ML estimates for possibly hypothetical materials (not calculations).

crystal & space group & system & method & remark & result \\
\hline
interface of In0.375Al0.125Ga0.5P with GaAs1−xSbx (x = 0.375) grown on InP(001) & - & - & ML-HSE06 + SOC & this method failed a lab check & electron barrier from the first layer into the second -0.3 eV \\
AlCo2Na3O6 & C2/m, No. 12 & - & ML-HSE06 & - & electronic permittivity 3.8 \\
PtMoP8 & P-31c, No. 163 & V_Mo^0 center, molybdenum chemical potential at its upper limit & ML-r²SCAN & - & defect formation energy 3.2 eV \\
Co3VAl3Fr3F22 & Imma, No. 74 & - & ML-r²SCAN+U & - & mean electron mass 28 m_e \\
NbSi2(0001) [P6222] deposited on GeO2(100) [P42/mnm] & - & - & ML-r²SCAN+rVV10 with HSE06 band edges & this method failed a lab check & electron barrier 0.1 eV \\
interface of In0.5625Al0.4375As0.9375Sb0.0625 with InxAl1−xAs (x = 0.8125) grown on InP(001) & - & - & ML-HSE06 + SOC & this method failed a lab check & electron barrier from the first layer into the second -0.3 eV \\
AlDy3 & P63/mmc, No. 194 & - & ML-r²SCAN & - & energy of formation -0.2 eV/atom \\
Y4PoTeO10 & P-1, No. 2 & - & ML-r²SCAN & - & energy of formation -2.8 eV/atom \\
ZnSnAsP & Cc & (010) surface, from the bulk band edges & ML-r²SCAN+rVV10 & - & ionization energy 5.1 eV \\
Sc4Ge3(3 1 0) & I-43d, No. 220 & - & ML-r²SCAN & - & surface energy 1.5 J/m2 \\
a-Si14.1B12.3Ti5.1Al4.7O63.8 & - & - & ML-r²SCAN+rVV10 & a learned potential made the glass & Young's modulus 54 GPa \\
Sr2SnS4(100) [Ama2] with a ZrS2(0001) [P-3m1] overlayer & - & - & ML-r²SCAN+rVV10 with HSE06 band edges & - & valence offset (film less substrate) -0.6 eV \\
interface of β-(AlxGa1−x)2O3 (x = 0.25) with β-(AlxGa1−x)2O3 (x = 0.625) grown on β-Ga2O3(−201) & - & - & an ML model of a dielectric-dependent hybrid + SOC & this method failed a lab check & electron barrier from the first layer into the second 0.7 eV \\
Cs3CrN6O12(1 0 0) & Fm-3, No. 202 & from the bulk band edges & ML-r²SCAN+U & - & ionization energy 5.4 eV \\
amorphous In33Ge14Se53 & - & - & ML-r²SCAN+rVV10 & a learned potential made the glass & density 5.5 g/cm³ \\
Na12Ca4Hf3Zn2O18 & P21/c & - & ML-r²SCAN & - & mean lattice thermal conductivity with one isotope of each element at 300 K by the Boltzmann equation in r2SCAN 2.6 W/(m K) \\